ML-DFT (r2SCAN) predicts that tetragonal ZrRu<sub>4</sub>Cu (space group P4/mmm) has a plasmonic figure of merit −ε′/ε″ at 633 nm of 0.18. ML-DFT (r2SCAN) gives orthorhombic NiRh<sub>3</sub>Ru<sub>2</sub> (space group Cmmm) a plasmonic figure of merit −ε′/ε″ at 633 nm of 0.85. ML-DFT (r2SCAN) predicts that Ca4Y4Mg2Cu (space group P4/mmm) has a plasmonic figure of merit −ε′/ε″ at 633 nm of 0.73. ML-DFT (r2SCAN) predicts that tetragonal Sc<sub>3</sub>Ni<sub>2</sub>S (space group P4/mmm) has a plasmonic figure of merit −ε′/ε″ at 633 nm of 0.04. ML-DFT (r2SCAN) gives Pr3B4P2Os6 (space group Imm2) a plasmonic figure of merit −ε′/ε″ at 633 nm of 0.00. ML-DFT (r2SCAN) predicts that monoclinic Tm<sub>3</sub>Nb<sub>3</sub>Fe<sub>4</sub>Ge<sub>9</sub> (space group C2/c) has a plasmonic figure of merit −ε′/ε″ at 633 nm of 0.00. ML-DFT (r2SCAN) predicts that Mg4Ga3CoAg4Rh4 (space group P4/mmm) has a plasmonic figure of merit −ε′/ε″ at 633 nm of 0.37. ML-DFT (r2SCAN) gives orthorhombic MgAu<sub>2</sub>Al<sub>3</sub> (space group Pmc2<sub>1</sub>) a plasmonic figure of merit −ε′/ε″ at 633 nm of 0.38. ML-DFT (r2SCAN) predicts that orthorhombic Hf<sub>2</sub>Mg<sub>2</sub>Ag (space group Pmn2<sub>1</sub>) has a plasmonic figure of merit −ε′/ε″ at 633 nm of 0.24. ML-DFT (r2SCAN) predicts that Pd21Rh5 (space group Pmm2) has a plasmonic figure of merit −ε′/ε″ at 633 nm of 0.83. ML-DFT (r2SCAN) predicts that rhombohedral LaPdAl<sub>4</sub> (space group R3) has a plasmonic figure of merit −ε′/ε″ at 633 nm of 0.09. ML-DFT (r2SCAN) gives tetragonal ZrTi<sub>2</sub>Mo (space group P4/mmm) a plasmonic figure of merit −ε′/ε″ at 633 nm of 0.10. ML-DFT (r2SCAN) gives rhombohedral Au<sub>8</sub>Zn (space group R3m) a plasmonic figure of merit −ε′/ε″ at 633 nm of 3.64. ML-DFT (r2SCAN) predicts that trigonal Hf<sub>3</sub>Pt<sub>7</sub>Al<sub>2</sub> (space group P-3m1) has a plasmonic figure of merit −ε′/ε″ at 633 nm of 0.04. ML-DFT (r2SCAN) predicts that orthorhombic Ag<sub>6</sub>InBi (space group Pmm2) has a plasmonic figure of merit −ε′/ε″ at 633 nm of 0.70. ML-DFT (r2SCAN) gives tetragonal Y<sub>3</sub>RhMg<sub>2</sub> (space group P4/mmm) a plasmonic figure of merit −ε′/ε″ at 633 nm of 0.20. ML-DFT (r2SCAN) gives monoclinic RhCuAl<sub>2</sub> (space group Pm) a plasmonic figure of merit −ε′/ε″ at 633 nm of 0.18. ML-DFT (r2SCAN) predicts that orthorhombic Y<sub>2</sub>CuGa<sub>3</sub> (space group Pmm2) has a plasmonic figure of merit −ε′/ε″ at 633 nm of 0.33. ML-DFT (r2SCAN) gives orthorhombic Zr<sub>2</sub>Au<sub>2</sub>Al (space group Cmmm) a plasmonic figure of merit −ε′/ε″ at 633 nm of 0.10. ML-DFT (r2SCAN) predicts that Au5SnIn (space group P4/mmm) has a plasmonic figure of merit −ε′/ε″ at 633 nm of 1.30. ML-DFT (r2SCAN) gives orthorhombic Ge<sub>6</sub>PdAl (space group Pmmn) a plasmonic figure of merit −ε′/ε″ at 633 nm of 0.01. ML-DFT (r2SCAN) gives orthorhombic Ti<sub>10</sub>TeRh<sub>12</sub>Se (space group Immm) a plasmonic figure of merit −ε′/ε″ at 633 nm of 0.00. ML-DFT (r2SCAN) predicts that ScHfCu6 (space group Pmm2) has a plasmonic figure of merit −ε′/ε″ at 633 nm of 0.15. ML-DFT (r2SCAN) predicts that tetragonal BaCa<sub>4</sub>Si<sub>8</sub>GePt<sub>4</sub> (space group P4/mmm) has a plasmonic figure of merit −ε′/ε″ at 633 nm of 0.08.